Machine-learning estimates, not calculations

Ni$_{3}$Si(100) [Pm-3m]/TaGe$_{2}$(10-10) [P6$_{2}$22] was studied in surrogate r2SCAN+rVV10, where its work per unit area to separate the interface into two free surfaces equals 4.09 J m-2. Within surrogate r2SCAN+rVV10, Fe$_{2}$B(001) [I4/mcm]/SrTe(100) [Fm-3m] (remark: this method failed a lab check: work of separation) is found to have a work per unit area to separate the interface into two free surfaces of 1.27 J m-2. Within surrogate r2SCAN+rVV10, Ti$_{2}$GaN(10-11) [P6$_{3}$/mmc]/Mg(0001) [P6$_{3}$/mmc] is found to have a work per unit area to separate the interface into two free surfaces of 1.88 J m-2. Within surrogate r2SCAN+rVV10, LaTaO$_{4}$(001) [P2$_{1}$/c]/KHgF$_{3}$(110) [Pm-3m] is found to have a work per unit area to separate the interface into two free surfaces of 1.21 J m-2. Nb$_{21}$S$_{8}$(110) [I4/m]/ZrH$_{2}$(101) [I4/mmm] was studied in surrogate r2SCAN+rVV10, where its work per unit area to separate the interface into two free surfaces equals 2.95 J m-2. P4/nmm ThOSe(001) on F-43m ScNiBi(100) was studied in surrogate r2SCAN+rVV10, where its work per unit area to separate the interface into two free surfaces equals 0.99 J m-2. Within surrogate r2SCAN+rVV10, Pnma HfSi(210) on P42/n Nb3Si(100) is found to have a work per unit area to separate the interface into two free surfaces of 3.7 J m-2. Within surrogate r2SCAN+rVV10, CuZn(110) on NbSi2(0001) (C40 structure) (remark: this method has passed no lab check, and failed one on pairs that react) is found to have a reversible work per unit area to separate the interface into two free surfaces of 3.15 J m-2. Within surrogate r2SCAN+rVV10, Pt$_{2}$B(0001) [P6$_{3}$/mmc]/LaRh$_{2}$(110) [Fd-3m] is found to have a work per unit area to separate the interface into two free surfaces of 3.4 J m-2. ScS(100) [Fm-3m]/Hf$_{2}$N$_{2}$S(01-11) [P-3m1] was studied in surrogate r2SCAN+rVV10 (remark: this method failed a lab check: work of separation), where its work per unit area to separate the interface into two free surfaces equals 1.17 J m-2. Within surrogate r2SCAN+rVV10, Ta$_{2}$C(01-11) [P-3m1]/V$_{8}$N(110) [P4$_{2}$/mnm] is found to have a work per unit area to separate the interface into two free surfaces of 4.61 J m-2. R-3m RbHoO2(10-14) on P21/c Ba2TiO4(10-1) was studied in surrogate r2SCAN+rVV10, where its work per unit area to separate the interface into two free surfaces equals 0.92 J m-2. Within surrogate r2SCAN+rVV10, LiPd(10-10) [P-6m2]/MoO$_{2}$(100) [P4$_{2}$/mnm] is found to have a work per unit area to separate the interface into two free surfaces of 1.47 J m-2. Within surrogate r2SCAN+rVV10, TaN(10-11) [P-6m2]/InSe(0001) [P-6m2] (remark: this method failed a lab check: work of separation) is found to have a work per unit area to separate the interface into two free surfaces of 1.99 J m-2. Within surrogate r2SCAN+rVV10, IrAs$_{3}$(100) [Im-3]/CsAu(100) [Pm-3m] is found to have a work per unit area to separate the interface into two free surfaces of 1.18 J m-2. Within surrogate r2SCAN+rVV10, NdHg(110) [Pm-3m]/Cu$_{3}$TaSe$_{4}$(110) [P-43m] (remark: this method failed a lab check: work of separation) is found to have a work per unit area to separate the interface into two free surfaces of 1.43 J m-2.